CoMgGe [Pnma], (101)-oriented surface / ML-r²SCAN / surface energy 1.14 J/m²
TiCe₄O₄Te₄ [C2/m], (010)-oriented surface / ML-r²SCAN / surface energy 0.59 J/m²